Ag2HgSeBr2(010) surface [Cmc21, orthorhombic]; ML-r²SCAN; E_vac − E_VBM: 6.12 eV